Machine-learning estimates, not calculations

{"formula": "wurtzite ZnO", "sg": "P63mc", "case": "C on O's site next to interstitial Cu", "xc": "ML-predicted HSE06", "remark": "shallow levels aren't counted", "charge transition level (+2/+1) below the conduction band minimum [eV]": 1.71}
{"formula": "monoclinic HfO2", "case": "complex of calcium substituting for hafnium and iodine replacing an oxygen atom", "xc": "estimated HSE06", "remark": "shallow levels aren't counted", "charge transition level (+5/+3) below the conduction band minimum [eV]": 5.26}
{"formula": "4H-SiC", "case": "nearest-neighbor pair of a Cu interstitial and Si in place of one C atom", "xc": "estimated HSE06", "remark": "shallow levels aren't counted", "depth of the 0/-1 level below the CBM [eV]": 0.45}
{"formula": "beta-Ga2O3", "case": "interstitial Fe immediately neighbouring the Mn_i defect", "xc": "surrogate HSE06", "remark": "shallow levels aren't counted", "charge transition level (+4/+3) below the conduction band minimum [eV]": 2.69}
{"formula": "rhombohedral LaAlO3", "case": "complex of substitutional Ti on the Al sublattice and substitutional W on the La sublattice", "xc": "estimated HSE06", "remark": "shallow levels aren't counted", "depth of the +2/+1 level below the CBM [eV]": 1.52}
{"formula": "w-AlN", "case": "Ag_Al-V_N pair", "xc": "estimated HSE06", "remark": "shallow levels aren't counted", "depth of the +2/+1 level below the CBM [eV]": 5.03}
{"formula": "SiGe, ordered as zinc blende (the real alloy is random)", "case": "N at a site normally held by Si and Ga at a site normally held by Si on neighbouring sites", "xc": "estimated HSE06", "remark": "shallow levels aren't counted", "E_C − ε(-1/-2) [eV]": 0.09}
{"formula": "β-Si3N4", "case": "single N interstitial paired with the Nb_Si substitutional defect at nearest-neighbour distance", "xc": "surrogate HSE06", "remark": "shallow levels aren't counted", "CBM-referenced depth of ε(+2/+1) [eV]": 5.47}
{"formula": "α-Al2O3", "case": "Li on Al's site next to interstitial O", "xc": "ML-estimated HSE06", "remark": "shallow levels aren't counted", "+1/0 thermodynamic level below the CBM [eV]": 7.19}
{"formula": "zinc-blende GaAs", "case": "1NN complex of the Sb-on-Ga substitution with Sn occupying one Ga site", "xc": "ML-estimated HSE06", "remark": "shallow levels aren't counted", "transition level below conduction band (+2/+1) [eV]": 0.07}
{"formula": "wurtzite GaN", "case": "B_Ga-Ba_Ga pair", "xc": "ML-HSE06", "remark": "shallow levels aren't counted", "E_C − ε(+1/0) [eV]": 2.56}
{"formula": "rutile GeO2", "case": "As_Ge-P_O pair", "xc": "surrogate HSE06", "remark": "shallow levels aren't counted", "+6/+4 transition level relative to the CBM (downward) [eV]": 3.15}
{"formula": "Hf0.5Zr0.5O2 in hafnia's polar orthorhombic form, with Hf and Zr in alternate (001) planes", "case": "complex of silver at a hafnium site and rhenium in place of one zirconium atom", "xc": "ML-predicted HSE06", "remark": "shallow levels aren't counted", "CBM-referenced depth of ε(+1/0) [eV]": 4.32}
{"formula": "hexagonal La2O3", "sg": "P-3m1", "case": "C at a La site paired with a W atom occupying a La site", "xc": "surrogate HSE06", "remark": "shallow levels aren't counted", "ε(+4/+3) measured down from the conduction band edge [eV]": 2.6}
{"formula": "bixbyite Y2O3", "case": "P on Y's site next to Zr on Y's site", "xc": "ML-predicted HSE06", "remark": "shallow levels aren't counted", "energy of the -1/-2 transition below the conduction band bottom [eV]": 0.64}
{"formula": "hafnon, HfSiO4", "case": "V_Hf-Ni_i pair", "xc": "ML-predicted HSE06", "remark": "shallow levels aren't counted", "charge transition level (+1/0) below the conduction band minimum [eV]": 5.52}